1. amorphous W79Ti15Ga6 oxide: ML-r2SCAN+rVV10 (remark: a learned potential made the glass) Young's modulus E 40.8 GPa
2. La2Ga4B9N27 (space group P3m1): ML-r²SCAN predicted band gap 2.18 eV
3. X1-La2SiO5(10-1) grown on cubic InP(111)A, lattice match 2: ML-r2SCAN+rVV10 with HSE06 band edges valence band offset (La2SiO5 relative to InP) -2.82 eV
4. SrZnGe (space group No. 187): ML-PBEsol shear modulus G 37.0 GPa
5. Fm-3m YH2(111) on Pm-3m BaNbO3(100), fit 3: ML-r2SCAN+rVV10 (remark: this method failed a lab check) interfacial work of separation 1.49 J m-2
6. TaMo4B4 (310) surface (space group No. 87): ML-r2SCAN+rVV10 vacuum work function 4.65 eV
7. cubic LuRh2(110) contact to orthorhombic Au2O3(100): ML-r2SCAN+rVV10 with HSE06 band edges (remark: this method failed a lab check) φBn 1.05 eV
8. Fe2CoIr9 (space group No. 123), Co vacancy migration, path: the easiest: ML-r2SCAN on a learned potential's paths activation barrier for hopping 2.14 eV
9. silicon carbide (space group No. 156), N_C defect: ML-DD-RSH-CAM (remark: further charges may be stable) ε(+1/0) − Ev 2.99 eV
10. arsenic telluride (space group No. 166), F_i defect: an ML model of the study of a defect (r2SCAN+rVV10, against HSE06's band edges) (remark: further charges may be stable) energy of formation of the defect with the Fermi energy at the gap centre, in the growth limit that favours it 0.88 eV
11. Ag3ReO4Te (space group No. 19): ML-r2SCAN, quasi-harmonic to first order r²SCAN orientation-averaged coefficient of linear thermal expansion at 300 K 16.0 10⁻⁶/K
12. Gd2Cu2Cd (space group No. 127): ML-r2SCAN, quasi-harmonic to first order r²SCAN orientation-averaged coefficient of linear thermal expansion at 300 K 14.5 10⁻⁶/K